crystal	functional	remark	Young's modulus [GPa]
amorphous W62Fe38	ML-r2SCAN meta-GGA	a learned potential made the glass; the modulus is about 15% above a fully relaxed glass's	196